Machine-learning estimates:

| compound | space group | system | method | remark | result |
|---|---|---|---|---|---|
| calcium aluminum nitride Ca3Al2N4 | Pnna | (101) face, from the bulk band edges | ML-HSE06 | - | ionization potential (IP) 3.32 eV |
| Sr3AlN | P63/mmc | (21-30) surface | ML-r²SCAN | - | surface energy 0.51 J m-2 |
| crystalline PbAl on amorphous ZrO2 | - | - | ML-r²SCAN | a learned potential made the glass; this method failed a lab check | effective gate work function φm,eff 3.68 eV |
| barium beryllium oxide BaBe3O4 | Cmmm | - | ML-r²SCAN | - | ε_inf 3.18 |